monolayer BiOI on NiSi2(111) by ML-r2SCAN+rVV10 → unrelaxed W_sep 0.28 J/m^2
InAs₁₋ₓSbₓ (x = 0.25)/GaAs₁₋ₓSbₓ (x = 0.375) on a (001) InAs substrate by ML-HSE06 + SOC (remark: this method failed a lab check) → conduction band offset (GaAs₀.₆₂₅Sb₀.₃₇₅ relative to InAs₀.₇₅Sb₀.₂₅) 0.29 eV